| crystal | space group | functional | predicted energy band gap [eV] |
|---|---|---|---|
| Fe14Ge3Te3As37 | Pmm2 | ML-r2SCAN meta-GGA | 0.00 |
| Y₂NiIn | P4/mmm, no. 123 | ML-r2SCAN meta-GGA | 0.00 |